Estimates from a network trained on simulations for known or invented materials (not calculations):

In in Ni at 600 K by ML-DFT (r2SCAN) => free energy of segregation to grain boundaries -0.74 eV
tetragonal CuAl₂ (110) on a rhombohedral ScBO₃ (101̄4) substrate by ML-r2SCAN+rVV10 (remark: this method failed a lab check) => work of separation 0.90 J/m²
CuNi₅S₄ (space group C2) by ML-DFT (r2SCAN) => mean linear thermal expansion at 300 K 12.3 ppm/K
amorphous Ta₀.₈Tb₀.₂O₂.₃ in contact with WSe₂ monolayer by ML-r2SCAN with hybrid band edges (remark: a learned potential made the glass; this method failed a lab check; 4f levels left out) => electron barrier 0.61 eV